These calculated values have been blurred a little, so none is exact.

Entry for the oxygen interstitial defect at the interface formed by Si0.5Ge0.5 on the (001) face of silicon (sheet concentration of 1.69×10¹⁴ atoms/cm²) (remark: the alloy is an ordered stand-in): approximate hybrid DFT (HSE06) segregation energy E_seg from the Si0.5Ge0.5 interior = 0.04 eV.
We report the approximate hybrid DFT (HSE06) segregation energy E_seg from the GaSb interior for interfacial Sb-site N in the InAs/GaSb(001) heterostructure (sheet concentration of 1.33×10¹⁴ atoms/cm²) as about -0.28 eV.
When Ge on (001)-oriented Si0.25Ge0.75 with Bi occupying Ge or Si lattice sites at the interface (sheet concentration of 1.59×10¹⁴ atoms/cm²) (remark: the alloy is an ordered stand-in) is treated with approximate DFT (r2SCAN), the E_seg (from bulk Ge) is 0.0 eV.
With exchange and correlation described by approximate DFT (r2SCAN), the segregation energy E_seg from the GaAs interior for Sn in place of Ga or In at the interface of In0.5Ga0.5P on GaAs(001) (0.78×10¹⁴ per cm²) is about -0.1 eV.
For Zn substituting for Ga or In at the In0.25Ga0.75As/GaAs(001) interface (sheet concentration of 1.56×10¹⁴ atoms/cm²), the segregation energy E_seg from the GaAs interior expected from approximate hybrid DFT (HSE06) is -0.16 eV.
Approximate DFT (r2SCAN) predicts the E_seg (from bulk Si) for the bromine interstitial defect at the interface formed by Si0.5Ge0.5 on the (111) face of silicon (sheet concentration of 1.95×10¹⁴ atoms/cm²) (remark: another sort of site lies lower; the alloy is an ordered stand-in) to be about -0.2 eV.
Estimated segregation energy E_seg from the GaN interior for B in place of Ga or In at the interface of In0.25Ga0.75N on GaN(0001) (2.85×10¹⁴ per cm²) (approximate DFT (r2SCAN)): -0.68 eV.
For Sb in place of As at the interface of Al0.5Ga0.5As on GaAs(001) (0.78×10¹⁴ per cm²), the approximate DFT (r2SCAN) segregation energy E_seg from the GaAs interior is about 0.0 eV.
[approximate DFT (r2SCAN)] The segregation energy E_seg from the GaN interior for Si substituting for Al or Ga at the Al0.25Ga0.75N/GaN(0001) interface (sheet concentration of 2.85×10¹⁴ atoms/cm²) is 0.0 eV.
For the Na interstitial at the interface between the Ge layer and the underlying Si0.25Ge0.75(001) (sheet concentration of 0.79×10¹⁴ atoms/cm²) (remark: the alloy is an ordered stand-in), we find the approximate DFT (r2SCAN) segregation energy E_seg from the Si0.25Ge0.75 interior to be -0.06 eV.
With exchange and correlation described by approximate DFT (r2SCAN), the segregation energy E_seg from the Si0.5Ge0.5 interior for the copper interstitial defect at the interface formed by Si0.5Ge0.5 on the (001) face of silicon (sheet concentration of 0.84×10¹⁴ atoms/cm²) (remark: another sort of site lies lower; the alloy is an ordered stand-in) is about -0.4 eV.
Approximate DFT (r2SCAN) | O as an interstitial at the interface of Ge on Si(001) (1.69×10¹⁴ per cm²) (remark: a nearly equal site gives another shift) | E_seg (from bulk Si) | about -0.05 eV
We report the approximate DFT (r2SCAN) E_seg (from bulk Si) for sulfur substituted for germanium or silicon at the interface of Si0.5Ge0.5 grown on Si(111) (sheet concentration of 1.95×10¹⁴ atoms/cm²) (remark: the alloy is an ordered stand-in) as -0.1 eV.
For B substituting for Ga or In at the In0.5Ga0.5As/InP(001) interface (sheet concentration of 0.72×10¹⁴ atoms/cm²), the segregation energy E_seg from the In0.5Ga0.5As interior expected from approximate DFT (r2SCAN) is -0.31 eV.
The segregation energy E_seg from the GaAs interior for interfacial As-site Te in the Al0.25Ga0.75As/GaAs(001) heterostructure (sheet concentration of 1.56×10¹⁴ atoms/cm²), according to approximate hybrid DFT (HSE06), is 0.05 eV.
Checked the approximate DFT (r2SCAN) E_seg (from bulk Si) for the copper interstitial defect at the interface formed by Si0.5Ge0.5 on the (001) face of silicon (sheet concentration of 1.69×10¹⁴ atoms/cm²) (remark: another sort of site lies lower; the alloy is an ordered stand-in) and got about 0.0 eV.
As for beryllium occupying germanium or silicon sites at the interface of silicon grown on (001)-oriented Si0.75Ge0.25 (sheet concentration of 1.66×10¹⁴ atoms/cm²) (remark: the alloy is an ordered stand-in), the segregation energy E_seg from the Si0.75Ge0.25 interior with approximate hybrid DFT (HSE06) comes out at about 0.05 eV.
In the case of Se in place of Sb at the interface of InAs on GaSb(001) (1.33×10¹⁴ per cm²), the segregation energy E_seg from the GaSb interior from approximate hybrid DFT (HSE06) is about -0.31 eV.
